A fitted model's guesses for known or invented materials.

double-layer ZnBr2 by ML-r2SCAN+rVV10 (remark: this method failed a lab check) → interfacial work of separation 0.189 J/m²
zirconium aluminum tantalum oxide glass (Zr0.46Al0.45Ta0.09O1.82) by ML-r2SCAN+rVV10 (remark: a learned potential made the glass) → energy of formation -3.41 eV atom⁻¹